Estimates for ideal, clean interfaces

Calculations on Pnma Ni3B(010) on P63mc BeO(10-10) with estimated r2SCAN+rVV10 (remark: this method failed a lab check: work of separation) yield a work of separation of 2 J/m².